Surrogate-model predictions

At the ML-HSE06 hybrid DFT level, the Be_B-Te_As complex in c-boron arsenide shows a pair binding energy (Be_B[-] + Te_As[+] ⇌ (Be_B–Te_As)[0], isolated defects minus complex) of 0.77 eV. According to surrogate HSE06 hybrid DFT, the Cd_C-V_C complex in 4H-silicon carbide has a pair binding energy (Fermi energy at the valence band edge, isolated defects minus complex) of 1.55 eV. At the ML-HSE06 hybrid DFT level, the Se_O-Hᵢ complex in monoclinic hafnium oxide shows a pair binding energy (Se_O[6+] + Hᵢ[+] ⇌ (Se_O–Hᵢ)[7+], isolated defects minus complex) of -1.01 eV. At the ML-HSE06 hybrid DFT level, the Ca_Al-Sn_Al complex in aluminum nitride shows a pair binding energy (Ca_Al[-] + Sn_Al[+] ⇌ (Ca_Al–Sn_Al)[0], isolated defects minus complex) of 0.53 eV.